## 1L-PtS₂ on an Y(0001) electrode
ML-r2SCAN+rVV10 results
unrelaxed work of separation W_sep: 4.6 J m-2

## amorphous Hf₃₀.₃Ta₁.₇La₁.₃O₆₆.₇
ML-DFT-r2SCAN results
remark: a learned potential made the glass
εs: 20

## monolayer PtS2 on IrTe2
ML-r2SCAN+rVV10 with HSE06 band edges results
remark: this method failed a lab check
Schottky barrier Φn: 0.9 eV

## orthorhombic GdCo₂Sn (No. 51), (001)-oriented surface
ML-RPBE results
RPBE Ead(HCOO): -2.3 eV

## Ag(100) [Fm3̄m] on a Si₂N₂O(110) [Cmc2₁] substrate, coincidence cell 2
ML-r2SCAN+rVV10 results
remark: this method failed a lab check
ideal work of separation (W_sep): 1.3 J m-2

## 1L-SnSe₂ on an In(101) electrode
ML-r2SCAN+rVV10 with HSE06 band edges results
remark: this method failed a lab check
Schottky barrier Φn: 0.0 eV

## rhombohedral HgCdGeO₄ (No. 160)
ML-DFT-r2SCAN results
ΔHf: -1.2 eV atom⁻¹

## hexagonal Zr₃Al₃O₅ (No. 194), (0001)-oriented surface
ML-DFT-r2SCAN results
r²SCAN adsorption energy of OH: -2.0 eV

## hexagonal SrMn₆As₄ (No. 187)
ML-DFT-r2SCAN results
ωp: 1.8 eV

## amorphous germanium-antimony-selenium (24 at.% Ge, 17 at.% Sb and 59 at.% Se)
ML-r2SCAN+rVV10 results
remark: a learned potential made the glass
gravimetric density: 4.8 g cm⁻³

## amorphous Ta₁₂.₂Al₁₀.₆Hf₆.₆Zr₃.₆O₆₆.₉
ML-DFT-r2SCAN results
remark: a learned potential made the glass
εs: 16

## Y7CoAs8Se21S (P21/m)
ML-r2SCANh results
remark: without LO-TO splitting
maximum zone-center phonon frequency (no LO-TO splitting): 314 cm-1

## monoclinic Ca₄DyO(BO₃)₃ (No. 8)
ML-DFT-HSE06 results
remark: 4f levels left out
predicted bandgap energy: 6.2 eV

## CuPd (Immm)
ML-DFT-PBEsol results
shear elastic modulus: 56 GPa

## cubic ordered Ga₀.₂₅Al₀.₇₅P (No. 215), vanadium-for-Ga substitution, in the growth that favours it most
ML-r2SCAN with HSE06 band edges results
remark: further charges may be stable
formation energy for EF in the middle of the band gap: 1.5 eV

## orthorhombic ScThGe (No. 63)
ML-DFT-r2SCAN results
intrinsic resistivity at 300 K: 61 μΩ·cm